compound, space group, system, method, remark, result
Zr3P6O17F8, P1, -, ML-DFT-HSE06, -, predicted band gap 6.54 eV
"zirconium-chromium-aluminum glass (72 at.% Zr, 20 at.% Cr and 8 at.% Al)", -, -, ML-DFT-r2SCAN, a learned potential made the glass; the modulus is about 15% above a fully relaxed glass's, Young's modulus 72 GPa
In4Te3S, P63mc, (0001) surface, an ML model of the study of adsorption in HSE06 (starting from r²SCAN+rVV10's structures), -, adsorption energy of O by HSE06 2.45 eV
CdAl2S4, Fd-3m, -, ML-DFT-HSE06, -, electronic permittivity 5.60
NiInS2, I212121, at 300 K, ML-DFT-r2SCAN, -, isotopically pure lattice thermal conductivity 2.52 W/(m K)
Ta3Sb/zinc oxide (10-10) interface, -, -, ML-DFT-r2SCAN, -, interface energy -0.40 J/m²
HfH2 on InAlP2(001), -, -, ML-r²SCAN with HSE06 band edges, this method failed a lab check, electron barrier 0.92 eV
NbO2, Cm, "neutral O vacancy, O-rich", ML-DFT-r2SCAN, -, formation energy 5.53 eV
Gd3LuGe4O14, R-3m, -, ML-DFT-r2SCAN, -, hole mass 2.27 m_e
amorphous Ba15.8Ta11.7Ti9.2O63.4, -, -, ML-r²SCAN+rVV10, a learned potential made the glass, formation energy -3.28 eV/atom
LaLu5, P6/mmm, -, ML-DFT-r2SCAN, -, plasma frequency 2.76 eV
SbAsTe2S, R3m, -, ML-DFT-r2SCAN, -, electronic permittivity 25.8
HfRhGe, P-62m, -, ML-DFT-r2SCAN, -, shear modulus 84 GPa
junction between CdS0.375Se0.5625Te0.0625 and In0.8125Ga0.1875P on a (110) In0.875Al0.125As substrate, -, -, ML-HSE06 + SOC, this method failed a lab check, hole barrier from the first layer into the second -0.54 eV
KSrRhNbO6, Fddd, -, ML-DFT-r2SCAN, -, shear modulus 97 GPa
NbSBr3, P2/c, (110) surface, ML-r²SCAN+rVV10, -, surface energy 0.15 J/m²